These calculated values have been blurred a little, so none is exact

1. bixbyite In2O3, vacancy-Si pair (V_In–Si_In): approximate HSE06 (remark: the host may rearrange around Si_In–v_In(+3); v_In(+2) can rearrange into a lower defect; the host may rearrange around v_In(+2)) binding energy of the complex for Si_In (q = +1) + V_In (q = +2) ⇌ (Si_In–V_In) (q = +3) (isolated defects minus complex) 0.55 eV
2. α-Al2O3 [R-3c], Mg on Al's site next to interstitial H: approximate HSE06 binding energy of the complex for Mg_Al (q = -1) + H_i (q = -1) ⇌ (Mg_Al–H_i) (q = -2) (isolated defects minus complex) -0.1 eV
3. CuAu-I ordered InGaAs2 [P-4m2], Be on Ga's site next to a vacancy of As, an ordered alloy: approximate HSE06 binding energy of the complex for Fermi energy at the conduction band edge (isolated defects minus complex) 0.68 eV
4. rutile O2Sn, Sb-Nb pair (Sb_Sn–Nb_Sn): approximate HSE06 binding energy of the complex for neutral pair from neutral constituents (isolated defects minus complex) 0.08 eV